ML-r2SCAN gives ordered BaZr2Ga0.5Al1.5 (P-6m2) a free-carrier plasma frequency of 2.34 eV.

ML-r2SCAN predicts that Ag19AsPt10Rh (P4/mmm) has a free-carrier plasma frequency of 4.90 eV.

ML-r2SCAN+U+rVV10 gives calcium aluminum oxide (Ca3AlO) (Pm-3m) a free-carrier plasma frequency of 3.29 eV.

ML-r2SCAN gives GaRh2Ag (P-62m) a free-carrier plasma frequency of 4.70 eV.

ML-r2SCAN predicts that ordered Sr0.5Ca1.5CdNi2 (Imm2) has a free-carrier plasma frequency of 3.25 eV.

ML-r2SCAN predicts that Yb2MnFeO6 (P21/c) has a free-carrier plasma frequency of 0.81 eV.

ML-r2SCAN predicts that osmium manganese telluride (OsMn2Te4) (C2/m) has a free-carrier plasma frequency of 2.17 eV.

ML-r2SCAN predicts that intermetallic La2Rh2Cd (P4/mbm) has a free-carrier plasma frequency of 3.25 eV.

ML-r2SCAN gives intermetallic Mg2CoZn3 (P-62m) a free-carrier plasma frequency of 3.63 eV.

ML-r2SCAN gives La2P4SeZr (P2/m) a free-carrier plasma frequency of 3.03 eV.

ML-r2SCAN predicts that intermetallic ScHfSn (P6_3/mmc) has a free-carrier plasma frequency of 3.34 eV.

ML-r2SCAN+rVV10 predicts that intermetallic La5AlBi2 (Pbam) has a free-carrier plasma frequency of 1.75 eV.

ML-r2SCAN gives intermetallic Ta6TiVPt (Cm) a free-carrier plasma frequency of 3.28 eV.

ML-r2SCAN gives Ca4GaSn2Pt2Rh3 (C2/m) a free-carrier plasma frequency of 3.29 eV.

ML-r2SCAN gives intermetallic Sc6Mn4GaNi7 (I4/mmm) a free-carrier plasma frequency of 2.80 eV.

ML-r2SCAN gives strontium lithium silicide (SrLiSi2) (P2_1/m) a free-carrier plasma frequency of 2.98 eV.

ML-r2SCAN predicts that barium gallium germanide (Ba2GaGe2) (Cmcm) has a free-carrier plasma frequency of 2.33 eV.

ML-r2SCAN predicts that lutetium scandium silicide (Lu2ScSi2) (P4/mbm) has a free-carrier plasma frequency of 2.71 eV.

ML-r2SCAN predicts that GeHfPd2 (Amm2) has a free-carrier plasma frequency of 3.56 eV.

ML-r2SCAN gives intermetallic La2Pt3In5 (Cmc2_1) a free-carrier plasma frequency of 2.93 eV.

ML-r2SCAN predicts that lanthanum tantalum copper antimonide (La6TaCu2Sb3) (Amm2) has a free-carrier plasma frequency of 1.79 eV.

ML-r2SCAN predicts that Co6Ge7Ir3Rh8Sr2 (P-3m1) has a free-carrier plasma frequency of 2.86 eV.

ML-r2SCAN predicts that intermetallic TaNi4Be (I4/mmm) has a free-carrier plasma frequency of 3.99 eV.

ML-r2SCAN predicts that lanthanum gold germanide (La2Au6Ge3) (P-62m) has a free-carrier plasma frequency of 3.41 eV.